Surrogate-model predictions

Formula; Symmetry; Case; Method; Remark; Result
zinc-blende Si0.5Ge0.5; -; Cu_Ge–P_Ge center, alloy in an ordered configuration; surrogate HSE06; shallow levels aren't counted; transition level below conduction band (-1/-2) 0.29 eV
monoclinic zirconium oxide; -; Sn_Zr–Ti_Zr center; ML-estimated HSE06; shallow levels aren't counted; transition level below conduction band (-1/-3) 0.92 eV
alpha-quartz SiO2; P3221; Sn on Si's site next to interstitial K; ML-HSE06; shallow levels aren't counted; transition level below conduction band (+1/-1) 2.8 eV
rutile (titania); -; F_O–Mn_i center; estimated HSE06; shallow levels aren't counted; transition level below conduction band (+2/+1) 0.62 eV
cubic boron nitride; -; Ag_B–Fe_i center; surrogate HSE06; shallow levels aren't counted; transition level below conduction band (0/-1) 2.79 eV
rhombohedral LaAlO3; R-3c; P on La's site next to Y on La's site; ML-estimated HSE06; shallow levels aren't counted; transition level below conduction band (+3/+2) 5.24 eV
indium(III) phosphide (InP); -; F_P–V_In center; ML-predicted HSE06; shallow levels aren't counted; transition level below conduction band (0/-1) 0.7 eV
gallium(III) nitride (GaN); -; Zr_Ga–F_i center; ML-HSE06; shallow levels aren't counted; transition level below conduction band (+2/+1) 2.98 eV
3C-carborundum; -; Al_C–Cr_i center; ML-estimated HSE06; shallow levels aren't counted; transition level below conduction band (+3/+2) 1.92 eV
indium gallium zinc oxide (InGaZnO4); P2/m; Mg_Ga–Sc_Zn center, alloy in an ordered configuration; ML-HSE06; shallow levels aren't counted; transition level below conduction band (+1/0) 2.91 eV
β-trisilicon tetranitride; -; Ge_Si–Fe_i center; ML-HSE06; shallow levels aren't counted; transition level below conduction band (+2/+1) 5.21 eV
bixbyite indium sesquioxide; Ia-3; Mo_In–W_In center; ML-predicted HSE06; shallow levels aren't counted; transition level below conduction band (+6/+5) 1.73 eV